Machine-learning estimates, not calculations

Ag₃Sn (001) (Pmmn) on NbN (101̄0) (P6̄m2); surrogate r²SCAN+rVV10; W_sep 1.1 J/m^2
SrNbO₃ (101) (Pnma) on OsP₂ (101) (Pnnm); surrogate r²SCAN+rVV10 (remark: this method failed a lab check: work of separation); W_sep 2.3 J/m^2
Ti₂O (0001) (P3̄m1) on Ti₃AlC₂ (0001) (P6₃/mmc); surrogate r²SCAN+rVV10; W_sep 4.4 J/m^2
AuZn (111) (Pm3̄m) on Cr₃C (010) (Pnma); surrogate r²SCAN+rVV10; W_sep 3.8 J/m^2
Ir₄Si₅ (001) (P2₁/m) on PdTe (101̄0) (P6₃/mmc); surrogate r²SCAN+rVV10; W_sep 2 J/m^2
P2/c InTaO4(010) on R-3m MgCN2(01-12); surrogate r²SCAN+rVV10; W_sep 1.2 J/m^2
YPt₃ (110) (Pm3̄m) on Hf₂S (101̄0) (P6₃/mmc); surrogate r²SCAN+rVV10; W_sep 3.8 J/m^2
Ru₂Si (001) (Pnma) on K (110) (Im3̄m); surrogate r²SCAN+rVV10; W_sep 1.4 J/m^2
Pm-3m ZrRh3(100) on Fm-3m Pt(111); surrogate r²SCAN+rVV10; W_sep 5 J/m^2
RbSmS₂ (101̄4) (R3̄m) on ZnGa₂O₄ (110) (Fd3̄m); surrogate r²SCAN+rVV10; W_sep 0.9 J/m^2
SnTe (100) (Fm3̄m) on NaCl (100) (Fm3̄m); surrogate r²SCAN+rVV10; W_sep 0.2 J/m^2
NiB (111) (Cmcm) on AuSn (0001) (P6₃/mmc); surrogate r²SCAN+rVV10; W_sep 2.1 J/m^2
ZnTe (110) (F4̄3m) on KBr (100) (Fm3̄m); surrogate r²SCAN+rVV10; W_sep 0.2 J/m^2
ZnSnSb₂ (100) (I4̄2d) on Ge (100) (Fd3̄m); surrogate r²SCAN+rVV10; W_sep 1.1 J/m^2
Pnma PtSi(011) on P212121 BaGeO3(001); surrogate r²SCAN+rVV10 (remark: this method failed a lab check: work of separation); W_sep 1.4 J/m^2
Cu (111) (Fm3̄m) on YNiSb (110) (F4̄3m); surrogate r²SCAN+rVV10 (remark: this method failed a lab check: work of separation); W_sep 2.3 J/m^2
HfTe₃ (001) (P2₁/m) on BaAg₅ (0001) (P6/mmm); surrogate r²SCAN+rVV10; W_sep 1.1 J/m^2
Pa (101) (I4/mmm) on Pr (0001) (P6₃/mmc); surrogate r²SCAN+rVV10; W_sep 2.4 J/m^2
HfRu (111) (Pm3̄m) on Ta (100) (Im3̄m); surrogate r²SCAN+rVV10; W_sep 4.9 J/m^2
Ce(111) on PdCoO2(01−12) (delafossite structure); surrogate r²SCAN+rVV10 (remark: this method has passed no lab check, and failed one on pairs that react); W_sep 3.4 J/m^2
Nb₃B₂ (100) (P4/mbm) on CaTi₂O₄ (010) (Cmcm); surrogate r²SCAN+rVV10; W_sep 3.2 J/m^2
P-3m1 La2O3(01-11) on Pnnm InS(010); surrogate r²SCAN+rVV10; W_sep 1.1 J/m^2
Sr₂Nb₅O₉ (001) (P4/mmm) on Ni₃Sn₄ (001) (C2/m); surrogate r²SCAN+rVV10; W_sep 1.2 J/m^2
TiRe (100) (Pm3̄m) on Zr₅Te₆ (101̄1) (P3̄m1); surrogate r²SCAN+rVV10; W_sep 2.7 J/m^2
Nb₂AlC (0001) (P6₃/mmc) on MoN (112̄0) (P6₃mc); surrogate r²SCAN+rVV10; W_sep 4.4 J/m^2
Na (111) (Im3̄m) on CuAu₃ (111) (Pm3̄m); surrogate r²SCAN+rVV10; W_sep 1.5 J/m^2
PdCu₃ (111) (Pm3̄m) on Ti₂AlN (0001) (P6₃/mmc); surrogate r²SCAN+rVV10; W_sep 4.5 J/m^2
SrCO₃ (101) (Pnma) on Sr₂GeSe₄ (100) (Ama2); surrogate r²SCAN+rVV10; W_sep 0.5 J/m^2
P63/mmc InGaO3(10-12) on Pnma YScO3(001); surrogate r²SCAN+rVV10; W_sep 2.4 J/m^2
Ti₂AlN (0001) (P6₃/mmc) on Nb (110) (Im3̄m); surrogate r²SCAN+rVV10; W_sep 4.9 J/m^2
TbVO₄ (100) (I4₁/amd) on Xe (110) (Fm3̄m); surrogate r²SCAN+rVV10; W_sep 0.2 J/m^2
AlF₃ (101̄0) (rhombohedral trifluoride structure) covered by Sc (0001); surrogate r²SCAN+rVV10 (remark: this method failed a lab check: a work of adhesion's change between two substrates); W_sep 1.9 J/m^2